However they are worded, all statements below give machine-learned estimates of the named method's results, not calculations or measurements. Some random noise has been added.

What does ML-r2SCAN give for the minimum segregation energy (interface minus semiconductor interior, at the most favourable site) of Yb on Ge(110) with F at an interstitial site at the interface (remark: an idealized interface)? -3.63 eV.
For a system consisting of interstitial Ta at the interface of Si(111) with an overlayer of Mo3Ge (remark: an idealized interface), the ML-r2SCAN interfacial segregation energy (energy at the preferred interface site, taking the semiconductor interior as zero) is -3.0 eV.
As for one Ni atom in an interstitial position at the interface between VN and Si(110) (remark: an idealized interface), the dopant segregation energy with ML-r2SCAN comes out at -0.5 eV.
Entry for LaSi2 (ThSi2 type) on SiGe(110) with vanadium at an interstitial site at the interface (remark: an idealized interface): ML-r2SCAN interface segregation energy (lowest-energy interface site minus semiconductor bulk site) = about -1.66 eV.
Our ML-r2SCAN estimate of the interface segregation energy (referenced to the dopant inside the semiconductor, negative if the best interface site attracts it) for an extra Al atom between lattice sites at an interface site in the NiB (relaxed from COD 9008947)/Si(110) stack (remark: an idealized interface) is -2.8 eV.
